Estimated by a model fitted to DFT

According to estimated r²SCAN+rVV10, RbYS₂(101̄4) covered by DyH₂(111) (remark: this method failed a lab check: work of separation) has an ideal work of separation of 0.62 J/m2.

At the estimated r²SCAN+rVV10 level, HoHg(100) covered by TiH₂(101) shows an ideal work of separation of 2.3 J/m2.

According to estimated r²SCAN+rVV10, Ti-terminated PbTiO₃(100) covered by AgMg(110) (remark: this method failed a lab check: a work of adhesion's change between two substrates) has an ideal work of separation of 1.31 J/m2.

At the estimated r²SCAN+rVV10 level, Hf₃AlN(001) covered by NbB(001) shows an ideal work of separation of 3.87 J/m2.

At the estimated r²SCAN+rVV10 level, I-42m V3S(110) on Pm-3m TbHg(111) shows an ideal work of separation of 2.62 J/m2.

At the estimated r²SCAN+rVV10 level, BaI₂(001) covered by Ru(0001) (remark: this method failed a lab check: work of separation) shows an ideal work of separation of 0.78 J/m2.

At the estimated r²SCAN+rVV10 level, TaB(101) covered by Ce(111) (remark: this method has passed no lab check, and failed one on pairs that react) shows an ideal work of separation of 3.54 J/m2.

According to estimated r²SCAN+rVV10, SrF₂(110) covered by LaInO₃(001) has an ideal work of separation of 1.06 J/m2.

At the estimated r²SCAN+rVV10 level, Na₃Sb(0001) covered by LaSb(100) (remark: this method failed a lab check: work of separation) shows an ideal work of separation of 0.5 J/m2.

At the estimated r²SCAN+rVV10 level, Li₃Sb(111) covered by CaMg₂Sb₂(0001) shows an ideal work of separation of 1.24 J/m2.

According to estimated r²SCAN+rVV10, SrMg₂N₂(0001) covered by AgI(111)A has an ideal work of separation of 0.63 J/m2.

At the estimated r²SCAN+rVV10 level, Cu₂ZnGeS₄(001) covered by BaHI(001) shows an ideal work of separation of 0.24 J/m2.

According to estimated r²SCAN+rVV10, NbRu(111) covered by In(110) has an ideal work of separation of 3.29 J/m2.

According to estimated r²SCAN+rVV10, YGe₃(010) covered by ZrC(100) has an ideal work of separation of 1.96 J/m2.

At the estimated r²SCAN+rVV10 level, Ti₂AlN(101̄0) covered by CoPt(001) shows an ideal work of separation of 3.07 J/m2.

At the estimated r²SCAN+rVV10 level, P3121 Te(10-10) on Fm-3m RbF(100) shows an ideal work of separation of 0.2 J/m2.

According to estimated r²SCAN+rVV10, BaBiO₃(101̄) covered by Pb(111) (remark: this method failed a lab check: work of separation) has an ideal work of separation of 1.19 J/m2.

At the estimated r²SCAN+rVV10 level, PbSe(110) covered by Bi₂Sn₂O₇(110) shows an ideal work of separation of 0.43 J/m2.

According to estimated r²SCAN+rVV10, NbB(111) covered by PtSi(101) has an ideal work of separation of 3.62 J/m2.

At the estimated r²SCAN+rVV10 level, CaIn₂P₂(101̄0) covered by ZnSe(110) shows an ideal work of separation of 0.66 J/m2.

At the estimated r²SCAN+rVV10 level, I41md TaP(103) on R-3m NaLuS2(10-14) (remark: this method failed a lab check: work of separation) shows an ideal work of separation of 0.56 J/m2.

According to estimated r²SCAN+rVV10, P63/mmc Os(10-10) on I4/mmm Pt2Si(100) has an ideal work of separation of 4.33 J/m2.

At the estimated r²SCAN+rVV10 level, Tm(0001) covered by hexagonal YSi₂(112̄0) shows an ideal work of separation of 2.55 J/m2.

At the estimated r²SCAN+rVV10 level, Im-3m Nb(110) on Pna21 MgGeN2(100) (remark: this method failed a lab check: work of separation) shows an ideal work of separation of 2.98 J/m2.

At the estimated r²SCAN+rVV10 level, BaO-terminated BaZrO₃(001) covered by Tl(0001) (remark: this method failed a lab check: a work of adhesion's change between two substrates) shows an ideal work of separation of 0.56 J/m2.

At the estimated r²SCAN+rVV10 level, BaZnOS(010) covered by TiAl₃(001) (remark: this method failed a lab check: work of separation) shows an ideal work of separation of 1.08 J/m2.

At the estimated r²SCAN+rVV10 level, Ir₃Ge₇(110) covered by MnBi(101̄0) shows an ideal work of separation of 1.86 J/m2.

At the estimated r²SCAN+rVV10 level, WSe₂(0001) covered by TiO(201̄) (remark: this method failed a lab check: work of separation) shows an ideal work of separation of 0.85 J/m2.

According to estimated r²SCAN+rVV10, PbClF(001) covered by HfTe₂(0001) (remark: this method failed a lab check: work of separation) has an ideal work of separation of 0.2 J/m2.

At the estimated r²SCAN+rVV10 level, Fd-3m LuRh2(100) on Fm-3m Xe(111) (remark: this method failed a lab check: work of separation) shows an ideal work of separation of 0.27 J/m2.

According to estimated r²SCAN+rVV10, Co₂B(110) covered by Mn₂Au(110) has an ideal work of separation of 3.38 J/m2.

According to estimated r²SCAN+rVV10, Tb(101̄0) covered by Hf₃AlN(001) has an ideal work of separation of 2.78 J/m2.